* CaMg(O2)2 in C2/m, (100) surface, from the bulk band edges: ML-r²SCAN ionisation energy 5.5 eV
* ZnTeO4 in P2_1/c, No. 14: ML-HSE ε_inf 4.0
* HfTb7S12 in Pc, No. 7: ML-r²SCAN+rVV10 (remark: 4f levels left out) predicted VBM–CBM gap 0.0 eV
* Sc2NiIn in Amm2, (001) surface: ML-RPBE RPBE adsorption energy of O -2.3 eV
* Rh2Bi4Mn2CaO12 in Fd-3m, No. 227: ML-PBEsol+U ε_inf 7.8
* largely disordered Al3Ni in contact with amorphous ZrO2, with 2 interfacial O atoms per nm²: ML-r²SCAN (remark: a learned potential made the glass; this method failed a lab check) effective metal work function 3.5 eV
* Pt3Ge(101) with a CuGaS2(101) overlayer: ML-r²SCAN+rVV10 (remark: this method failed a lab check) work of separation 1.6 J m⁻²
* V2Si in C2/m, (10-1) surface: ML-r²SCAN vacuum work function 4.2 eV